Estimated by a model fitted to DFT

Calculations on an interstitial F atom and the Na interstitial on neighbouring sites in rutile GeO2 with surrogate HSE06 (remark: shallow levels aren't counted) yield a E(+1/0) − E_VBM of 0.7 eV. With ML-HSE06, we obtain for a nearest-neighbor pair of an extra, interstitial N atom and substitutional F on the O sublattice in zircon-type HfSiO4 a binding energy associated with F_O(+1) + N_i(+1) → F_O–N_i(+2) of -0.08 eV. Calculations on Mo_i in charge state +1 in bixbyite In2O3 with ML-r2SCAN yield a diffusion barrier of 1.59 eV. Calculations on Ni_Si bound to a nearest-neighbour Si vacancy in charge state -1 in 4H-SiC with ML-estimated HSE06 yield a migration barrier of 3.6 eV. With surrogate r2SCAN, we obtain for interstitial Ni atoms in charge state +2 in germanium a migration barrier of 0.44 eV. With surrogate HSE06, we obtain for substitutional C on the Al sublattice paired with a Lu_Al substitution in alpha-Al2O3 (remark: shallow levels aren't counted) a location of ε(-3/-4) above the valence band edge of 6.64 eV. Calculations on the S-on-Si substitution directly beside interstitial O in SiGe, ordered as zinc blende (the real alloy is random) with estimated HSE06 yield a binding energy when E_F lies at mid-gap of 0.33 eV. With estimated HSE06, we obtain for a vacant O site as a nearest neighbour of an extra N atom between lattice sites in Hf0.5Zr0.5O2 in hafnia's polar orthorhombic form, with Hf and Zr in alternate (001) planes (remark: shallow levels aren't counted) a E_C − ε(+4/+3) of 4.28 eV. Calculations on interstitial K next to interstitial N in monoclinic HfO2 with ML-HSE06 yield an association energy for K_i(+1) + N_i(-1) → K_i–N_i(0) of 0.61 eV. With ML-estimated HSE06, we obtain for interstitial Be next to interstitial H in hexagonal La2O3 a binding energy for E_F pinned at the conduction band's bottom of 0.16 eV. With estimated HSE06, we obtain for one Ti atom in place of a host Si atom with a single Si vacancy as its nearest neighbour in zircon, ZrSiO4 a binding energy of the pair in charge state -5 of -0.86 eV. With ML-predicted HSE06, we obtain for a complex of vanadium in an interstitial position and Ni in an interstitial position in diamond (C) a binding energy (positive if they attract) (between neutral defects) of 2.38 eV.